In place of calculations or measurements, all entries below give a machine-learned model's estimate of what the named method would yield. Some random noise has been added.

ML-predicted DFT-HSE06 predicts the binding energy (positive if they attract) (between neutral defects) for Ni_Si-Na_i in zinc-blende Si0.5Ge0.5 (an ordered alloy) to be 1.34 eV.
At the ML-predicted DFT-HSE06 level, the binding energy for neutral defects (positive means attraction) for the Cu interstitial next to the vanadium interstitial in o-hafnium oxide (Pca2_1) is 0.4 eV.
For Ni at an interstitial site at the interface of PtSn4 on SiGe(001) (remark: an idealized interface), the ML-predicted DFT-r2SCAN interfacial segregation energy (energy at the preferred interface site, taking the semiconductor interior as zero) is -1.2 eV.
Question: For Mn on Si's site next to Sc on Si's site in diamond cubic Si (Fd-3m), what is the binding energy of the complex (neutral defects, energy cost of separating the pair) in ML-predicted DFT-HSE06? Answer: 1.7 eV.
Going by ML-predicted DFT-HSE06, the complex binding energy for neutral defects (energy cost of separating the pair) for the complex formed by the Be vacancy and a Re dopant on a Be site (VBe–ReBe) in wurtzite BeO should be about 8.0 eV.
Evaluating the binding energy Eb (positive means attraction) for neutral defects for a La_Ge-Sr_Ge pair in diamond-cubic Ge (Fd-3m) with ML-predicted DFT-HSE06 gives 1.9 eV.
Within ML-predicted DFT-HSE06, the complex binding energy (neutral defects, positive if bound) for a Va<sub>Al</sub>-Pt<sub>Al</sub> pair in θ-alumina comes to 1.93 eV.
Using ML-predicted DFT-HSE06, we find that the association energy for neutral pair from neutral constituents (> 0 is attractive) for the complex formed by a ruthenium substitutional on titanium and interstitial iron in rutile (titanium(IV) oxide) is about 3.3 eV.
